Surrogate-model predictions

Within ML-predicted r2SCAN+rVV10, a TaN(112̄0) (P6̄2m)/TiO₂(100) (P4₂/mnm) stack (remark: this method failed a lab check: work of separation) is found to have a work of separation of 2.05 J/m².
a LiPd(101̄1)/Ti₂AlN(0001) stack was studied in ML-predicted r2SCAN+rVV10, where its work of separation equals 3.55 J/m².
a NaCl(100)/KN₃(112) stack was studied in ML-predicted r2SCAN+rVV10, where its work of separation equals 0.24 J/m².
an AuZn(100)/BAsO₄(100) stack was studied in ML-predicted r2SCAN+rVV10 (remark: this method failed a lab check: work of separation), where its work of separation equals 0.68 J/m².
Within ML-predicted r2SCAN+rVV10, a NdGa₂(0001)/RhSi(111) stack is found to have a work of separation of 3.43 J/m².
Within ML-predicted r2SCAN+rVV10, a Xe(100)/RbSmS₂(0001) stack is found to have a work of separation of 0.12 J/m².
Within ML-predicted r2SCAN+rVV10, a BaPd(010)/VIr₃(110) stack is found to have a work of separation of 2.22 J/m².
R-3m Bi(01-12) on Pm-3m Ca3SnO(110) was studied in ML-predicted r2SCAN+rVV10 (remark: this method failed a lab check: work of separation), where its work of separation equals 1.1 J/m².